# Predictions of a model fitted to DFT for known or invented materials (not first-principles results)

With ML-DFT-r2SCAN, we obtain for monoclinic Ni₂Sr(PO₄)₂ (space group C2/m) a F_vib(200 K) of 75.2 meV atom⁻¹.
With ML-r²SCAN+rVV10, we obtain for P-3m1 TiSe2(0001) on Fm-3m TaC(100) a V_CPD of 1.87 eV.
With ML-r²SCAN with HSE06 band edges, we obtain for the point defect Zn(Hg) in tetragonal ordered CaHg₀.₅Zn₀.₅Se₂ (space group I-42m) (defect formation energy minimized over growth conditions) (remark: further charges may be stable) a formation energy (charge +2, Fermi level at VBM) of 0.38 eV.
With ML-r²SCAN+rVV10 shifted to the HSE06 gap, we obtain for tetragonal ordered Cs₀.₅Rb₀.₅Ag₂P (space group I-4m2) an absorption threshold for vertical transitions at α = 1 μm⁻¹ of 1.53 eV.
With ML-DFT-r2SCAN, we obtain for tetragonal Sr₂Mg₃AlSi₄ (space group P-4m2) a density of states at the Fermi energy of 0.188 per eV per atom.
Calculations on Ba4ErWReO12 (space group R3m) with ML-DFT-HSE06 (remark: 4f levels left out) yield a predicted Eg (with SOC) of 3.21 eV.
With ML-DFT-r2SCAN, we obtain for rhombohedral NaAc₄Fe₂N₃ (space group R-3m) a mass per unit volume of 7.69 g/cm³.
With ML-DFT-r2SCAN, we obtain for Mn3CuC (space group Pm-3m) a L* of 74.8.